README: all listed values are machine-learned estimates of what the stated method would give and should not be cited as calculations or measurements. Some random noise has been added.

Based on ML-estimated HSE06, the association energy (energy released on pairing, with all species neutral) for the nearest-neighbour configuration of one Be atom in place of a host B atom and a single S interstitial in bulk hexagonal BN is estimated at about 2.5 eV.
Q: What is the ML-estimated HSE06 binding energy for a vacancy on the O sublattice next to Y substituting for Ga in InGaZnO4 (remark: all defects neutral)? A: 0.46 eV.
The ML-estimated HSE06 number for the binding energy (energy released when two neutral defects form a neutral pair) of the 1NN complex of substitutional Si on the La site with Bi at a site normally held by O in rhombohedral LaAlO3 is 7.0 eV.
In the ML-estimated HSE06 description of the Mo_i defect directly beside one B atom in an interstitial position in quartz-type GeO2, the binding energy (separated minus paired, all defects neutral) is about 1.4 eV.
Next is Cu on the Ge sublattice and Sb substituting for O in adjacent positions in the quartz-type GeO2 lattice (remark: all defects neutral), where ML-estimated HSE06 puts the defect-defect binding energy at 4.51 eV.
The ML-estimated HSE06 prediction for the pair binding energy (neutral charge states, negative if unbound) of the defect formed when a single Ti vacancy captures an interstitial Zn atom in rutile TiO2 is about 6.3 eV.
With the ML-estimated HSE06 functional, the pair binding energy (energy of the isolated neutral defects minus that of the neutral pair) for a pair of adjacent defects in monolayer WS2 comprising a single Al adatom and an added Zr atom on top of the layer works out to 3.6 eV.
As for Ag occupying one Zn site and the Na interstitial in adjacent positions in the zinc-blende ZnSe lattice (remark: all defects neutral), the defect-pair binding energy with ML-estimated HSE06 comes out at about 3.1 eV.
The ML-estimated HSE06 value of the binding energy (neutral pair relative to its separate neutral parts, positive if bound) for Ag at an interstitial site next to one O atom in an interstitial position in zinc-blende CdTe is 1.5 eV.
If you need the defect-defect binding energy for a defect pair in monolayer MoSe2 with the Se vacancy next to P substituting for Se (remark: all defects neutral), ML-estimated HSE06 gives 1.93 eV.
